About these data: all values are estimated by a machine-learned model of the named method and are neither calculated nor measured. Some random noise has been added.

This section concerns the defect in Si made by adding an extra O atom between lattice sites to the dopant-decorated vacancy As3V (remark: all defects neutral), whose binding energy of the added interstitial in ML-HSE06 is 1.5 eV.
For Ga on a host lattice site at the interface of Si(111) with an overlayer of Ni2B (remark: an idealized interface), the interfacial segregation energy (energy at the preferred interface site, taking the semiconductor interior as zero) at the ML-r2SCAN level of theory is -0.62 eV.
[ML-r2SCAN] The dopant segregation energy (best interface site relative to the semiconductor interior, negative if the interface is preferred) for a single Co interstitial at the TiPt3/Ge(001) interface (remark: an idealized interface) is about -0.6 eV.
The interface segregation energy (referenced to the dopant inside the semiconductor, negative if the best interface site attracts it) obtained with ML-r2SCAN for an interstitial S atom at the SiGe(001) face beneath a layer of VGe2 (remark: an idealized interface) is -3.5 eV.
ML-r2SCAN+rVV10 puts the film-substrate work of separation (including relaxation, with the impurity remaining on the surface where it is more stable) for the Ni(111)/Ti-ended Ti3AlC2(0001) (312 MAX structure) interface after the addition of an amount of N equivalent to 1/4 ML (remark: this method has passed no lab check, and failed one on pairs that react) at 3.67 J/m².
Note that the ML-HSE06 pairing energy (isolated neutral defects minus neutral pair, positive if bound) for the nearest-neighbour pair of an extra Ta atom between lattice sites and a single Ru interstitial in zinc-blende GaSb is 1.6 eV.
The ML-HSE06 prediction for the sequential binding energy (energy with which the preformed neutral cluster holds one further neutral interstitial) of the defect in silicon made by adding one H atom in an interstitial position to the vacancy-dopant cluster Mg2V is 2.29 eV.
The short answer is that the ML-r2SCAN+rVV10 relaxed adhesion energy (work per area to split the interface, minimized over which surface keeps the impurity) for a film of Au(111) on Sr-ended SrHfO3(101) (orthorhombic perovskite structure) with H at 8.3 atoms per nm² at the interface (remark: this method failed a lab check: a work of adhesion's change between two substrates) is about 1.3 J/m2.
We consider the amorphous TiO2/Si(001) interface with an extra Li atom between lattice sites (remark: an idealized interface; a learned potential made the glass), for which the ML-r2SCAN best-site segregation energy (interface minus semiconductor interior) is about -1.9 eV.
